Within ML-r2SCAN and r2SCAN+rVV10, SrCa₅Te₆ (space group C2/m) is found to have an electronic dielectric constant of 5.78.
Within ML-r2SCAN, Cs₂Au₂Sn (space group I4̄2d) is found to have an electronic dielectric constant of 9.6.
Within ML-HSE06, C₆H₈N₂O₆ (space group P1̄) is found to have an electronic dielectric constant of 2.64.
Within ML-r2SCAN+U and HSE06, Co₂(TeO₃)F₂ (space group Pnma) is found to have an electronic dielectric constant of 3.45.
SrMgF4 (space group P21/c) was studied in ML-r2SCAN and HSE06, where its electronic dielectric constant equals 2.05.
Within ML-HSE06, Ti₉TeSe₂O₂₄ (space group P1) is found to have an electronic dielectric constant of 4.88.
Ti₂SiN₄ (space group Pnma) was studied in ML-r2SCAN, where its electronic dielectric constant equals 10.6.
MgMn₃TiO₈ (space group Cm) was studied in ML-r2SCAN, where its ion-clamped dielectric constant (r²SCAN) equals 5.42.
Lu₆TeO₁₂ (space group R3̄) was studied in ML-r2SCAN, where its ion-clamped dielectric constant (r²SCAN) equals 3.98.
Within ML-r2SCAN+U and HSE06, MnInF₇ (space group P2₁) is found to have an electronic dielectric constant of 2.63.
Within ML-r2SCAN, Li7NaPb4Cl16 (space group Cm) is found to have an ion-clamped dielectric constant (r²SCAN) of 3.40.
Ga₇BN₈ (space group Cm) was studied in ML-r2SCAN, where its ion-clamped dielectric constant (r²SCAN) equals 5.45.
Within ML-r2SCAN, Ba₂Nb₂O₇ (space group C2/m) is found to have an electronic dielectric constant of 3.12.
NaCsWO₄ (space group P4₁22) was studied in ML-r2SCAN, where its ion-clamped dielectric constant (r²SCAN) equals 2.59.
Ca₃CrN₃ (space group Cmcm) was studied in ML-r2SCAN and HSE06, where its electronic dielectric constant equals 6.53.
Within ML-HSE06, Cs2LiPuUClF12 (space group P-1) is found to have an electronic dielectric constant of 2.27.